Rough figures, taken from calculations and perturbed at random.

Here the hole barrier from the first layer into the second for a KTa0.5Nb0.5O3/K0.5Na0.5NbO3 heterostructure, coherently strained to (001)-oriented SrTiO3 is given by approximate dielectric-dependent hybrid + SOC as 0.1 eV.
For the hole barrier from the first layer into the second of a SiGe (Ge fraction 0.1875)/SiGe (Ge fraction 0.34375) heterostructure, coherently strained to (001)-oriented Si0.75Ge0.25, approximate HSE06 + SOC yields -0.16 eV.
What does approximate HSE06 + SOC give for the hole barrier from the first layer into the second of an AlAs/AlGaAs (Al fraction 0.8125) heterostructure, coherently strained to (001)-oriented GaAs? about -0.08 eV.
Method: approximate HSE06 + SOC; property: hole barrier from the first layer into the second; structure: Cd0.75Mg0.25S0.3125Se0.625Te0.0625/CdS0.5Se0.3125Te0.1875 on GaSb(001); value: about -0.6 eV.
Question: For an InAsSb (Sb fraction 0.125)/Al0.875Ga0.125As0.0625Sb0.9375 heterostructure, coherently strained to (001)-oriented InAs, what is the hole barrier from the first layer into the second in approximate HSE06 + SOC? Answer: about 0.1 eV.
System: In0.875Al0.125As/InP on InP(001); functional: approximate HSE06 + SOC; hole barrier from the first layer into the second: 0.62 eV.
As for an In0.3125Al0.6875As0.5P0.5/GaAsP (P fraction 0.375) heterostructure, coherently strained to (001)-oriented GaAs, the hole barrier from the first layer into the second with approximate HSE06 + SOC comes out at about -0.41 eV.
We report the approximate HSE06 + SOC hole barrier from the first layer into the second for a GaAsP (P fraction 0.1875)/In0.375Al0.625As0.25P0.75 heterostructure, coherently strained to (001)-oriented AlP0.6875Sb0.3125 as 0.5 eV.
If you need the hole barrier from the first layer into the second for a GaAs/In0.1875Al0.5Ga0.3125As heterostructure, coherently strained to (110)-oriented GaAs, approximate HSE06 + SOC gives about 0.22 eV.
For an In0.625Al0.375As0.6875Sb0.3125/GaSb heterostructure, coherently strained to (001)-oriented InAs, we find the approximate HSE06 + SOC hole barrier from the first layer into the second to be -0.63 eV.
Estimated hole barrier from the first layer into the second for an In0.875Ga0.125As0.625P0.375/InP heterostructure, coherently strained to (001)-oriented InP (approximate HSE06 + SOC): about 0.26 eV.
